ML-HSE gives KNbBiTeO8 in P41 a predicted band gap of 1.47 eV.
ML-HSE gives cadmium orthoborate (Cd₃(BO₃)₂) in P1̄, triclinic a predicted band gap of 3.31 eV.